According to ML-HSEsol, In16SnSe7S16 in Cmm2 has a predicted band-gap energy of 1.70 eV.
At the ML-r2SCAN+rVV10 level, AgAc6S5 in P4/mmm shows a heat of formation of -1.97 eV/atom.
At the ML-r2SCAN level, the neutral lithium vacancy in Li2O2 in R3m (Li-rich) shows an E_form of 3.45 eV.
At the ML model of the study of adsorption in HSE06 (starting from r2SCAN's structures) level, the AuZn3Al4YCaBa3 (001) surface in P4mm shows an energy of adsorption of OH from the Heyd–Scuseria–Ernzerhof (HSE06) functional of -1.49 eV.
According to ML-DD-RSH-CAM, a cobalt-on-magnesium substitution in MgGeN2 in Pna21 (remark: further charges may be stable) has a (0/−1) level relative to the valence band maximum of 4.55 eV.
At the ML-r2SCAN level, LuKS2 in R-3m shows a predicted band-gap energy of 2.71 eV.
According to ML-BEEF-vdW, on RPBE's structures, the TlHf9Se13 (110) surface in I4mm has a BEEF-vdW adsorption energy of CO of -1.42 eV.
At the ML-r2SCAN level, Sc2Zn7La3 in R-3m shows a plasma energy of 3.11 eV.
According to ML-r2SCAN, IrCuCdTi7 in I-4m2 has a bulk modulus B_0 of 134 GPa.
According to ML-r2SCAN, amorphous La54Si46 oxide (remark: a learned potential made the glass) has a formation energy of -3.40 eV/atom.
According to ML-r2SCAN+rVV10 with HSE06 band edges, F-43m AlP(110) on R-3c Ba3W2O9(11-23) has a ΔE_v (AlP relative to Ba3W2O9) of 2.94 eV.
At the ML-r2SCAN level, AuPtBa6 in P-31c shows a predicted band-gap energy of 0.00 eV.
At the ML model of an optimally tuned hybrid with spin-orbit coupling level, V5Al31NaGe16AsS24 in Cc shows a predicted band-gap energy of 1.32 eV.
According to ML-r2SCAN, Nd2SbSe in Pmmn has a shear modulus G of 39.2 GPa.
At the ML-r2SCAN+U level, AgVF6 in R-3 shows a heat of formation of -2.49 eV/atom.
According to ML-r2SCAN+rVV10, Rh6Pd9Zr10 in P312 has a bulk modulus B_0 of 171 GPa.
According to ML-r2SCAN+rVV10 with HSE06 band edges, Fm-3m NiSi2(111) on Fm-3m MgS(100), fit 2 (remark: this method failed a lab check) has a barrier height Φ_Bn of 1.52 eV.
According to ML-r2SCAN, Au2W2ScZr4C6 in I-4m2 has an intraband plasma energy at the r2SCAN level of 3.19 eV.
According to ML-r2SCAN+rVV10, the rhombohedral MoS2(0001)/cubic GaAs(111)A interface, coincidence cell 2 (remark: this method failed a lab check) has an ideal work of separation of 0.38 J/m2.
According to ML-r2SCAN+rVV10 with HSE06 band edges, the hexagonal NaO(0001)/trigonal SiO2(01-11) heterojunction has a ΔE_v (NaO relative to SiO2) of 3.69 eV.
According to ML-r2SCAN with HSE06 band edges, the oxygen vacancy in Zr2CaBaO6 in Imm2 (in the growth that favours it most) (remark: further charges may be stable) has an E_form (E_F at midgap) of -1.82 eV.
According to ML-r2SCAN, MoZn3N4 in P-6m2 has an ion-clamped dielectric constant (r²SCAN) of 9.0.
At the ML-r2SCAN+rVV10 level, C9H9Br3N2O3 in P-1 shows an electron band mass of 6.4 m0.
According to ML-r2SCAN, Ti dissolved in Co (hcp) at 550 K has a grain boundary segregation free energy of -0.32 eV.